Estimated by a model fitted to DFT

According to surrogate HSE06, a complex of a substitutional Li impurity at the Al site and a Na interstitial defect in θ-alumina (C2/m) (remark: shallow levels aren't counted) has a charge-state transition level (+/0) referenced to the VBM of 0.59 eV.
At the ML-estimated HSE06 level, a complex of a substitutional Al impurity at the Hf site and a substitutional Re impurity at the Zr site in ordered Hf0.5Zr0.5O2 (Pc) (an ordered alloy) (remark: shallow levels aren't counted) shows a charge-state transition level (+/0) referenced to the VBM of 3.05 eV.